{"compound": "NbCo2(201)", "space_group": "C2/m", "method": "an ML model of the study of adsorption in HSE06 (starting from r²SCAN's structures)", "CO adsorption energy (HSE06) [eV]": -2.25}
{"compound": "SiGe (Ge fraction 0.9375)/Ge heterostructure, strained to Si0.25Ge0.75 (001)", "method": "ML-HSE06 + SOC", "remark": "this method failed a lab check", "conduction band offset ΔEc (positive if lower in Si0.0625Ge0.9375) [eV]": -0.01}
{"compound": "Sr2Pd3P3(100)", "space_group": "Immm", "method": "ML-DFT-r2SCAN", "work function Φ [eV]": 3.77}
{"compound": "AgNbO3/LaAlO3 heterostructure, strained to LaAl0.75Sc0.25O3 (001)", "method": "an ML model of a dielectric-dependent hybrid + SOC", "remark": "this method failed a lab check", "conduction band offset ΔEc (positive if lower in AgNbO3) [eV]": 2.52}
{"compound": "Zn4Te3Se(103)", "space_group": "I-42m", "method": "ML-DFT-r2SCAN", "energy of hydrogen adsorption with the regularized-restored SCAN (r²SCAN) functional [eV]": 1.50}
{"compound": "SrScAlTiO6", "space_group": "P2_1", "method": "ML-r²SCANh", "remark": "without LO-TO splitting", "highest-frequency Γ mode without LO–TO splitting [cm^-1]": 810}
{"compound": "Ra2GeO3(110)", "space_group": "Immm", "method": "ML-DFT-r2SCAN", "surface energy γ [J/m²]": 0.39}
{"compound": "Al–Zr–Hf–Si–O–N glass (26.6 at.% Al, 8.4 at.% Zr, 5.5 at.% Hf, 1.7 at.% Si, 31.2 at.% O and 26.6 at.% N)", "method": "ML-r²SCAN+rVV10", "remark": "a learned potential made the glass", "mass density ρm [g/cm3]": 4.79}
{"compound": "Tl2Ba2GeSe5", "space_group": "P-1", "system": "C_Tl", "method": "ML-DD-RSH-CAM", "remark": "further charges may be stable", "(0/-) defect level above the top of the valence band [eV]": 1.57}
{"compound": "Hf18.7Nb6.1Ge5.5Si1.9O67.7 glass", "method": "ML-r²SCAN+rVV10", "remark": "a learned potential made the glass", "modulus of elasticity [GPa]": 110}
{"compound": "YPd5AgSn", "space_group": "P4/mmm", "method": "ML-DFT-r2SCAN", "G [GPa]": 47.2}
{"compound": "interface between crystalline Cu and a-HfSiO4", "method": "ML-DFT-r2SCAN", "remark": "a learned potential made the glass", "work of separation W_sep without relaxation [J/m²]": 0.44}